These calculated values have been blurred a little, so none is exact

anatase (titania), Mg-for-Ti substitution adjacent to a Nb-for-Ti substitution
functional: approximate hybrid DFT (HSE06)
remark: the host may rearrange around Mg_Ti–Nb_Ti(+2); the host may rearrange around Mg_Ti–Nb_Ti(+1)
transition level above valence band (+2/+1): 0.93 eV

alpha-gallium(III) nitride, F-for-N substitution adjacent to a Sn-for-Ga substitution
functional: approximate hybrid DFT (HSE06)
binding energy (positive if they attract) (F_N(0) + Sn_Ga(+1) → F_N–Sn_Ga(+1)): 1.45 eV

monoclinic zirconium oxide in P2_1/c, Hf-for-Zr substitution adjacent to an O vacancy
functional: approximate hybrid DFT (HSE06)
binding energy (positive if they attract) (Fermi level at mid-gap): -0.02 eV

monoclinic HfO2 in P21/c, Ba on Hf's site next to a vacancy of O
functional: approximate hybrid DFT (HSE06)
remark: at or just beyond a band edge in HSE06
transition level above valence band (-3/-4): 6.07 eV

beta-trisilicon tetranitride in P6_3/m, O-for-N substitution adjacent to H at an interstitial site
functional: approximate hybrid DFT (HSE06)
remark: the host may rearrange around O_N–H_i(0)
transition level above valence band (0/-2): 5.15 eV

hexagonal lanthanum(III) oxide in P-3m1, N-for-O substitution adjacent to a N-for-O substitution
functional: approximate hybrid DFT (HSE06)
remark: a level of N_O–N_O may be missing
transition level above valence band (+3/+2): 1.96 eV

bixbyite indium sesquioxide, Zr-for-In substitution adjacent to the O self-interstitial
functional: approximate hybrid DFT (HSE06)
binding energy (positive if they attract) (Fermi level at mid-gap): 1.22 eV

wurtzite aluminium nitride in P6_3mc, C-for-N substitution adjacent to a Li-for-Al substitution
functional: approximate hybrid DFT (HSE06)
remark: C_N–Li_Al can rearrange into a lower defect
binding energy (positive if they attract) (C_N(-1) + Li_Al(-1) → C_N–Li_Al(-2)): 0.06 eV

Cu2O in Pn-3m, Mg on Cu's site next to Zn on Cu's site
functional: approximate hybrid DFT (HSE06)
binding energy (positive if they attract) (Mg_Cu(+1) + Zn_Cu(+1) → Mg_Cu–Zn_Cu(+2)): -0.17 eV

monoclinic gallia, Ca-for-Ga substitution adjacent to a Li-for-Ga substitution
functional: approximate hybrid DFT (HSE06)
transition level above valence band (-2/-3): 1.49 eV

monoclinic hafnium zirconate in Pc, F-for-O substitution adjacent to an Y-for-Hf substitution, an ordered alloy
functional: approximate hybrid DFT (HSE06)
binding energy (positive if they attract) (F_O(-1) + Y_Hf(-1) → F_O–Y_Hf(-2)): -0.1 eV

alpha-aluminium oxide in R-3c, C-for-O substitution adjacent to a C-for-O substitution
functional: approximate hybrid DFT (HSE06)
remark: C_O–C_O(+8) may not be converged; C_O–C_O(+6) may not be converged; the host may rearrange around C_O–C_O(+8); a level of C_O–C_O may be missing
transition level above valence band (+8/+6): 0.56 eV